Within ML-r²SCAN+rVV10 with HSE06 band edges, Ti on Ca's site in CaIn2P2 in R-3m (remark: further charges may be stable) is found to have an acceptor ionization energy (-/0) of 0.77 eV.